Estimates, from a fitted model

# ML-estimated enthalpy of formation ΔH_f [eV/atom]; ML-estimated volume per atom [Å³]
PaOF3 is -4.0 14.12
Pu31Cl20 is -1.6 25.9
ThCo₂ is -0.25 16.50
Hf2NpO6 is -3.7 12.63
ThMn₃ is -0.14 17.81
Cs₂NaPuF₆ is -3.5 19.16
CeNp4Co3 is -0.15 18.96
Pu2S3 is -2.1 22.2